Ca2O8V3 [P63], at 300 kelvin / ML-r2SCAN+U / κ_lat (c axis): 2.65 W m-1 K-1
ThTiO4 [P21212], at 300 K / ML-DFT-r2SCAN / κ_lat (c axis): 3.41 W m-1 K-1
GaS10Sc5Zn [R3], at 300 kelvin / ML-DFT-r2SCAN / κ_lat (c axis): 2.04 W m-1 K-1
Cd6P14Si5 [Ima2], at 300 kelvin / ML-DFT-r2SCAN / κ_lat (c axis): 1.98 W m-1 K-1
BC3PSi3 [R3m], at 300 kelvin / ML-DFT-r2SCAN / κ_lat (c axis): 178 W m-1 K-1
Ag2B2STe3 [C2], at 300 kelvin / ML-r2SCAN+rVV10 / κ_lat (c axis): 0.84 W m-1 K-1
FeNiS3Zn [P21/m], at 300 kelvin / ML-r2SCAN+rVV10 / κ_lat (c axis): 3.10 W m-1 K-1
AlNiO7Y3 [P63], at 300 kelvin / ML-r2SCAN+U / κ_lat (c axis): 3.9 W m-1 K-1
Dy2Hf3Mn3O12 [P3c1], at 300 kelvin / ML-DFT-r2SCAN / κ_lat (c axis): 3.35 W m-1 K-1
CdCu4MnS8Sn2 [P-42m], at 300 kelvin / ML-DFT-r2SCAN / κ_lat (c axis): 5.8 W m-1 K-1
B2O5Si [Pnnm], at 300 kelvin / ML-DFT-r2SCAN / κ_lat (c axis): 15.4 W m-1 K-1
O4SbSc [Cmmm], at 300 kelvin / ML-DFT-r2SCAN / κ_lat (c axis): 47 W m-1 K-1
Ag8Bi7F32Mo [P-1], at 300 kelvin / ML-DFT-r2SCAN / κ_lat (c axis): 0.80 W m-1 K-1
CrMn3O6 [R3], at 300 kelvin / ML-r2SCAN+U / κ_lat (c axis): 12.9 W m-1 K-1
F6MgMn [P-31c], at 300 kelvin / ML-r2SCAN+U / κ_lat (c axis): 8.4 W m-1 K-1
BaCa3Si2 [Pmc21], at 300 kelvin / ML-DFT-r2SCAN / κ_lat (c axis): 1.37 W m-1 K-1